Cs2Rb12Si3Sn4Te21 (Imm2); ML-r²SCAN+rVV10; hole effective mass m<sub>p</sub>*: 2.3 m_e